Surrogate-model predictions

monoclinic HfO2 [P21/c], Mn_Hf substitutional defect next to the Ti-on-Hf substitution
functional: surrogate HSE06
E_B (neutral): 0.12 eV